Estimates, from a fitted model

ML-estimated band gap [eV]:
Rb2Ti0.99Mo0.01Si3O9: 3.96
Cd0.46Ga0.54Sb0.8Te0.2: 0.67
Ge0.5Sn0.5O2: 3.98
Ag2CuAs2S6: 1.64
PrBaAsO: 1.31
CoBiS3: 0.67
CsGaAg8O6: 1.71
GeBiTe3: 0.15
Rb6BaSe4: 2.75
LaBr3O9 [P21/c]: 5.37
Sb0.1Bi0.9TlTe2 [R-3m]: 0.13
Nd(GaSe2)3: 2.07
Zn2W0.06Te2.94O8: 3.75
NaTi2Cl7: 2.43
Hg2C2S3Br4: 2.81
Ca1.84Ba0.16Co2O5 [Pbcm]: 1.24